At the ML-r2SCAN meta-GGA level, orthorhombic AlCoMo (Pnma) shows a degree of spin polarisation at the Fermi energy of 6 %.
At the ML-r2SCAN meta-GGA level, orthorhombic Hf$_3$Pd$_4$Ge$_2$Sn$_2$ (Immm) shows an ε$_2$^inter(5 eV) of 9.7.
At the ML-r2SCAN meta-GGA level, tetragonal LuPO$_4$ (I4$_1$/a) (at 300 K) shows a percentage contribution of tunneling to thermal conductivity of 2.6.
At the ML-r2SCAN meta-GGA level, Ba5Te2Pd3F30 (Pbcn) (at 300 K) shows a median lifetime of heat-carrying phonons of 4.10 ps.